Machine-learning estimates, not calculations

crystal  functional  remark  ideal work of separation [J/m^2]
Hf3Al3C5(0001) (P63/mmc) on Y4C5(010) (Pbam)  estimated r2SCAN+rVV10  -  2.71
ScNi2(110) (Fd-3m) on C(110) (Fd-3m)  estimated r2SCAN+rVV10  this method failed a lab check: work of separation  4.83
Te2O5(001) (P21) on RhF3(01-12) (R-3c)  estimated r2SCAN+rVV10  -  2.03
SrNbO3(100) (Pnma) on MoO3(100) (Pnma)  estimated r2SCAN+rVV10  this method failed a lab check: work of separation  3.3
Zr5Si3(0001) (P63/mcm) on Nb(110) (Im-3m)  estimated r2SCAN+rVV10  -  3.99
CoO-ended PtCoO2(01−11) (delafossite structure)/CuAu(101) interface  estimated r2SCAN+rVV10  this method has passed no lab check, and failed one on pairs that react  1.99
Ni(001) on ReB2(11−20) (rhenium diboride structure)  estimated r2SCAN+rVV10  this method has passed no lab check, and failed one on pairs that react  4.89
Im-3m Ta(110) on Pm-3m SrTiO3(110)  estimated r2SCAN+rVV10  this method failed a lab check: work of separation  2.21
Cmcm Hf3AlN(010) on Fm-3m Co(111)  estimated r2SCAN+rVV10  -  4.43
Pm-3m NbRh3(110) on C2/m Ni3Sn4(001)  estimated r2SCAN+rVV10  -  3.5
La2BiO2(101) (I4/mmm) on PtCoO2(0001) (R-3m)  estimated r2SCAN+rVV10  -  3.27
CaCN2(11-20) (R-3m) on AgScO2(0001) (R-3m)  estimated r2SCAN+rVV10  -  1
Fe(110) (Im-3m) on NaCl(100) (Fm-3m)  estimated r2SCAN+rVV10  this method failed a lab check: work of separation  0.31
Co2FeGa(100) (Fm-3m) on RbSmSe2(10-14) (R-3m)  estimated r2SCAN+rVV10  this method failed a lab check: work of separation  1.37
HfSi2(010) (Cmcm) on YSi2(001) (I41/amd)  estimated r2SCAN+rVV10  -  3.01
AlB2(0001) (P6/mmm) on GeTe(11-20) (R3m)  estimated r2SCAN+rVV10  this method failed a lab check: work of separation  0.91
Ta2C(01-11) (P-3m1) on SiSe2(100) (Ibam)  estimated r2SCAN+rVV10  this method failed a lab check: work of separation  1.87
PdGe(111) (Pnma) on Pd(100) (Fm-3m)  estimated r2SCAN+rVV10  -  3.78
MgAg(111) (Pm-3m) on ScPd3(100) (Pm-3m)  estimated r2SCAN+rVV10  -  2.94
P42/mnm RuO2(110) on F-43m TmNiSb(100)  estimated r2SCAN+rVV10  this method failed a lab check: work of separation  2.83
Pm-3m Ti3InN(100) on I4/mcm Mo2B(211)  estimated r2SCAN+rVV10  -  4.14
Hf5Ge3(10-10) (P63/mcm) on In(101) (I4/mmm)  estimated r2SCAN+rVV10  -  2.53
TiAl(110) (P4/mmm) on PrSF(001) (P4/nmm)  estimated r2SCAN+rVV10  this method failed a lab check: work of separation  1.74
Fm-3m NiSi2(111) on Pm-3m SrHg(111)  estimated r2SCAN+rVV10  -  1.66
Pt(110) (Fm-3m) on Cu2SiSe3(010) (Cc)  estimated r2SCAN+rVV10  this method failed a lab check: work of separation  2.39
LaPO4(010) (monazite structure)/La(001) interface  estimated r2SCAN+rVV10  this method failed a lab check: a work of adhesion's change between two substrates  0.82
Ru7B3(0001) (P63mc) on Er2O2Se(0001) (P-3m1)  estimated r2SCAN+rVV10  this method failed a lab check: work of separation  2.14
Pnma Ir3Si4(100) on P6/mmm LaGa2(0001)  estimated r2SCAN+rVV10  -  3.02
Ni3P(100) (I-4) on ZnSe2(100) (Pa-3)  estimated r2SCAN+rVV10  this method failed a lab check: work of separation  1.67
Co2MnGa(100) (Fm-3m) on TiN(100) (Fm-3m)  estimated r2SCAN+rVV10  -  2.94
Mg(0001) on TiC(110) (rock salt structure)  estimated r2SCAN+rVV10  this method has passed no lab check, and failed one on pairs that react  2.9
I4/mcm TiSb2(110) on P4/nmm PbClF(001)  estimated r2SCAN+rVV10  this method failed a lab check: work of separation  0.54